Values estimated by a neural network:

When amorphous Si59La38Ti3 oxide is calculated with an ML model of a learned potential, the mass density ρ_m is 3.98 g/cm3.

When Pd2VS2 (Ibam) is calculated with ML-hybrid DFT (HSE06), the predicted bandgap is 0.00 eV.